Estimates for ideal, clean interfaces

{"formula": "ZnPtF6(12-32) [R-3]/CaMg2Bi2(0001) [P-3m1] stack", "xc": "ML-estimated r2SCAN+rVV10", "work of separation W_sep [J/m²]": 1.97}
{"formula": "NbIr(101) [P4/mmm]/Si3N4(10-10) [P63/m] stack", "xc": "ML-estimated r2SCAN+rVV10", "remark": "this method failed a lab check: work of separation", "work of separation W_sep [J/m²]": 3.22}
{"formula": "Ti3InN(100) [Pm-3m]/ZrRu(100) [Pm-3m] stack", "xc": "ML-estimated r2SCAN+rVV10", "work of separation W_sep [J/m²]": 4.41}
{"formula": "Pm-3m LuMg(110) on Fd-3m NdPt2(110)", "xc": "ML-estimated r2SCAN+rVV10", "work of separation W_sep [J/m²]": 3.45}